Estimates for ideal, clean interfaces

Task: estimate the surrogate r2SCAN+rVV10 result for the YNiBi(110)/Cu2CdGeTe4(001) interface.
Answer: ideal work of separation (W_sep) 1.3 J/m²

Task: estimate the surrogate r2SCAN+rVV10 result for the Ti3O(0001)/AuSn(0001) interface.
Answer: ideal work of separation (W_sep) 3.6 J/m²

Q: What does surrogate r2SCAN+rVV10 give for the ZnSb2O6(101)/K2Se(111) interface?
A: The ideal work of separation (W_sep) is 1 J/m².

Q: What does surrogate r2SCAN+rVV10 give for Pnnm Pd2B(010) on P41212 TeO2(101) (remark: this method failed a lab check: work of separation)?
A: The ideal work of separation (W_sep) is 1.4 J/m².

Task: estimate the surrogate r2SCAN+rVV10 result for Im-3m Ta(110) on P-3m1 La2O2S(01-11) (remark: this method failed a lab check: work of separation).
Answer: ideal work of separation (W_sep) 1.7 J/m²

Q: What does surrogate r2SCAN+rVV10 give for the Tc(0001)/TeO3(12-32) interface (remark: this method failed a lab check: work of separation)?
A: The ideal work of separation (W_sep) is 4.8 J/m².

Q: What does surrogate r2SCAN+rVV10 give for Fm-3m Co2FeAl(100) on Pm-3m NdZn(100)?
A: The ideal work of separation (W_sep) is 3.5 J/m².

Q: What does surrogate r2SCAN+rVV10 give for the Al(111)/Li(100) interface?
A: The ideal work of separation (W_sep) is 1.3 J/m².

Q: What does surrogate r2SCAN+rVV10 give for the TaNi3(100)/Ru7B3(10-10) interface?
A: The ideal work of separation (W_sep) is 4.8 J/m².

Q: What does surrogate r2SCAN+rVV10 give for the hexagonal NbN(10-10)/Ni(100) interface?
A: The ideal work of separation (W_sep) is 3.3 J/m².

Task: estimate the surrogate r2SCAN+rVV10 result for the MgPSe3(0001)/Li2Se(111) interface.
Answer: ideal work of separation (W_sep) 0.2 J/m²

Task: estimate the surrogate r2SCAN+rVV10 result for the hexagonal C(0001)/GeSe(100) interface (remark: this method failed a lab check: work of separation).
Answer: ideal work of separation (W_sep) 0.3 J/m²

Task: estimate the surrogate r2SCAN+rVV10 result for the LaSb(100)/Cs2ZrCl6(100) interface (remark: this method failed a lab check: work of separation).
Answer: ideal work of separation (W_sep) 0.2 J/m²

Q: What does surrogate r2SCAN+rVV10 give for the Cd(10-10)/YGa2(10-11) interface?
A: The ideal work of separation (W_sep) is 1.8 J/m².

Task: estimate the surrogate r2SCAN+rVV10 result for the Pm(0001)/Ge2Sb2Te5(0001) interface (remark: this method failed a lab check: work of separation).
Answer: ideal work of separation (W_sep) 1.9 J/m²

Task: estimate the surrogate r2SCAN+rVV10 result for the Zr2InN(0001)/CuAl(001) interface.
Answer: ideal work of separation (W_sep) 3.8 J/m²

Q: What does surrogate r2SCAN+rVV10 give for the NbAs(101)/LiAlGe(110) interface (remark: this method failed a lab check: work of separation)?
A: The ideal work of separation (W_sep) is 1.9 J/m².

Task: estimate the surrogate r2SCAN+rVV10 result for R-3m B13C2(0001) on Pm-3m NdB6(111).
Answer: ideal work of separation (W_sep) 3.2 J/m²

Task: estimate the surrogate r2SCAN+rVV10 result for the LiPd(0001)/PtCoO2(0001) interface.
Answer: ideal work of separation (W_sep) 5.7 J/m²

Task: estimate the surrogate r2SCAN+rVV10 result for I-4 BAsO4(100) on I4/mmm PbF4(001).
Answer: ideal work of separation (W_sep) 0.2 J/m²

Task: estimate the surrogate r2SCAN+rVV10 result for Pm-3m FeCo(110) on F-43m GaSb(100) (remark: this method failed a lab check: work of separation).
Answer: ideal work of separation (W_sep) 2.3 J/m²

Task: estimate the surrogate r2SCAN+rVV10 result for the Sc3InN(110)/PbSe(110) interface (remark: this method failed a lab check: work of separation).
Answer: ideal work of separation (W_sep) 2.1 J/m²

Task: estimate the surrogate r2SCAN+rVV10 result for the Cr(110)/rutile-type MgF2(110) interface (remark: this method failed a lab check: a work of adhesion's change between two substrates).
Answer: separation work 0.8 J/m²

Q: What does surrogate r2SCAN+rVV10 give for the ZrSe3(001)/KrF2(101) interface?
A: The ideal work of separation (W_sep) is 0.2 J/m².

Task: estimate the surrogate r2SCAN+rVV10 result for Cu3Au(111) on Hf-ended HfB2(0001) (aluminium diboride structure) (remark: this method has passed no lab check, and failed one on pairs that react).
Answer: separation work 4.2 J/m²

Task: estimate the surrogate r2SCAN+rVV10 result for the Mo2N(001)/SrS2(001) interface (remark: this method failed a lab check: work of separation).
Answer: ideal work of separation (W_sep) 3 J/m²

Q: What does surrogate r2SCAN+rVV10 give for the V8N(100)/Sn(101) interface?
A: The ideal work of separation (W_sep) is 3.2 J/m².

Task: estimate the surrogate r2SCAN+rVV10 result for the NaLuS2(10-14)/LiC(011) interface.
Answer: ideal work of separation (W_sep) 0.7 J/m²

Q: What does surrogate r2SCAN+rVV10 give for the cubic GaN(110)/KCl(100) interface?
A: The ideal work of separation (W_sep) is 0.4 J/m².

Task: estimate the surrogate r2SCAN+rVV10 result for Pm-3m Ni3Si(111) on Pnma PdGe(101).
Answer: ideal work of separation (W_sep) 3.1 J/m²

Task: estimate the surrogate r2SCAN+rVV10 result for the La(111)/rock salt-type ZrC(001) interface (remark: this method has passed no lab check, and failed one on pairs that react).
Answer: separation work 2.2 J/m²

Task: estimate the surrogate r2SCAN+rVV10 result for the NdPt2(111)/BiOCl(001) interface (remark: this method failed a lab check: work of separation).
Answer: ideal work of separation (W_sep) 1.1 J/m²